Cu<sub>5</sub>O<sub>4</sub> (Pmc2<sub>1</sub>, #26) was studied in ML-DFT (r2SCAN), where its volume equals 10.9 Å³/atom.
Within ML-DFT (r2SCAN), Sr<sub>4</sub>Hg<sub>2</sub>N (I4<sub>1</sub>/amd, #141) is found to have a volume of 30.4 Å³/atom.
TiCr<sub>7</sub>Ga<sub>8</sub>Pt<sub>16</sub> (I-4, #82) was studied in ML-DFT (r2SCAN), where its volume equals 15.3 Å³/atom.
W3Se4SO (P4/n) was studied in ML-r2SCAN+rVV10, where its volume equals 19.3 Å³/atom.
Within ML-DFT (r2SCAN), Hf<sub>6</sub>Al<sub>3</sub>Ga<sub>21</sub>B<sub>2</sub>N<sub>34</sub> (C2/m, #12) is found to have a volume of 11.4 Å³/atom.
Within ML-DFT (r2SCAN), Np3O8 (Cmmm) is found to have a volume of 15.8 Å³/atom.
MgSeS (P2<sub>1</sub>3, #198) was studied in ML-r2SCAN+rVV10, where its volume equals 21.1 Å³/atom.
Cs<sub>2</sub>RbAg (P2<sub>1</sub>/m, #11) was studied in ML-DFT (r2SCAN), where its volume equals 51.6 Å³/atom.